Values estimated by a neural network for materials that may not exist

formula  space group  functional  direct absorption at 589 nm [per μm]
AsCl4INbTh  P4/nmm, #129  ML-r2SCAN shifted to the HSE06 gap  3.8
BiRbSe2  R-3m, #166  ML-r2SCAN shifted to the HSE06 gap + SOC  16.0